Learned estimates of DFT results for materials that may not exist (not simulated directly)

- Re$_{10}$Zr$_2$Hf$_3$Sr$_{15}$N$_{40}$ (#164): ML-r2SCAN meta-GGA estimated energy gap 1.68 eV
- magnesium platinum sulfide MgPt$_3$S$_2$ (#22): ML-r2SCAN meta-GGA estimated energy gap 0.00 eV
- Ir2RhGe2 (Immm): ML-r2SCAN meta-GGA estimated energy gap 0.00 eV
- Sc$_4$GeSiC$_2$ (#189): ML-r2SCAN meta-GGA estimated energy gap 0.00 eV
- Sn$_9$Ni$_{10}$Sc$_{15}$Te$_8$Se$_3$ (#63): ML-r2SCAN meta-GGA estimated energy gap 0.00 eV
- Y$_5$PdZn$_4$ intermetallic (#123): ML-r2SCAN meta-GGA estimated energy gap 0.00 eV
- Ni$_4$La$_2$Ge$_3$P (#51): ML-r2SCAN meta-GGA estimated energy gap 0.00 eV
- Sr8CoFe6RhO24 (Pm-3m): ML-r2SCAN meta-GGA estimated energy gap 0.00 eV